ML estimates for known or invented materials

| Crystal | Symmetry | Functional | Remark | Highest phonon wavenumber at q = 0 (without LO–TO splitting) [cm⁻¹] |
|---|---|---|---|---|
| LiGd3Te3GeO16 | No. 81 | ML-r2SCAN | without LO-TO splitting | 789 |
| ZnCa3O4 | Pm-3m | ML-r2SCAN | without LO-TO splitting | 430 |
| SnI2O6F2 | No. 1 | ML-r2SCAN | without LO-TO splitting | 839 |
| KNaLu2F8 | No. 12 | ML-r2SCAN | without LO-TO splitting | 490 |
| Ba4Li7Nb3O15 | P63mc | ML-r2SCAN | without LO-TO splitting | 837 |
| Nd2CuO4 | C2/m | ML-r2SCAN | without LO-TO splitting | 613 |
| Ca7Mg3Zn | No. 163 | ML-r2SCAN | without LO-TO splitting | 226 |
| CoZnS2 | No. 8 | ML-r2SCAN | without LO-TO splitting | 332 |